compound  symmetry  system  method  remark  result
amorphous Hf60Zr40 oxynitride with 13% N  -  -  ML-r2SCAN with HSE06's shift  a learned potential made the glass; this method failed a lab check  predicted Tauc optical gap 3.99 eV
Nb5Ga2Pt  I4/mcm  -  ML-r²SCAN  -  ΔHf -0.43 eV atom⁻¹
Ca2Y2TeSe3  R-3m  neutral Ca vacancy, Ca-rich  ML-r²SCAN  -  formation energy E_f 1.34 eV
amorphous Al₃₇P₆Te₂₆S₃₁ (at.%)  -  -  ML-r²SCAN  a learned potential made the glass  total dielectric constant (electronic + ionic) 11.2
La₆TeO₁₂  R3̄  -  ML-r²SCAN  -  r2SCAN-calculated ε_inf 4.08
Ba₃SrBi₂O₉  I4̄2m  (103)-oriented surface, from the bulk band edges  ML-r²SCAN  -  E_vac − E_VBM 5.43 eV
RbYbS2  P21  (10-2) surface  ML-r²SCAN  -  electron work function 4.00 eV
RbNiScF₆  Imma  -  ML-r2SCAN+U+rVV10 and HSE06  -  electronic part of the relative permittivity (εel) 2.13
Sc₂ZrOs₂Cd  P4/mmm  (001)-oriented surface  an ML model of the study of adsorption in HSE06 (starting from r2SCAN's structures)  -  ΔE_ads(OH) at the HSE06 level -1.64 eV
amorphous (SnO₂)₀.₆₇₈(K₂O)₀.₁₄₉(HfO₂)₀.₁₇₂  -  -  ML-r²SCAN  a learned potential made the glass  total dielectric constant (electronic + ionic) 13.0
PtInBi  F4̄3m  (110)-oriented surface  ML-r²SCAN  -  electron work function 4.28 eV
amorphous (SiO₂)₀.₅₇₃(GeO₂)₀.₃₀₃(B₂O₃)₀.₁₂₄  -  -  ML-r2SCAN with HSE06's shift  a learned potential made the glass; this method failed a lab check  predicted Tauc optical gap 6.13 eV